Estimates for ideal, clean interfaces

Crystal & Method & Remark & Work of separation [J/m^2] \\
\hline
AuZn (110)/δ-NbN (100) interface & ML-estimated r²SCAN+rVV10 & - & 1.66 \\
Pd$_3$Sn (111)/ZrIr$_3$ (111) interface & ML-estimated r²SCAN+rVV10 & - & 4.21 \\
ZnF$_2$ (100)/SnO$_2$ (100) interface & ML-estimated r²SCAN+rVV10 & - & 2.4 \\
ScNiSb (110)/RbF (100) interface & ML-estimated r²SCAN+rVV10 & - & 0.61 \\
Au (100)/c-BN (110) interface & ML-estimated r²SCAN+rVV10 & this method failed a lab check: work of separation & 0.7 \\
OsAl$_2$ (001)/AlGaN$_2$ (010) [wurtzite (10-10)] interface & ML-estimated r²SCAN+rVV10 & - & 2.77 \\
Cr(110) on IrSi(011) (MnP structure) & ML-estimated r²SCAN+rVV10 & this method has passed no lab check, and failed one on pairs that react & 3.61 \\
P63/mmc Sr(10-10) on P63/mmc Li3P(10-10) & ML-estimated r²SCAN+rVV10 & this method failed a lab check: work of separation & 0.61 \\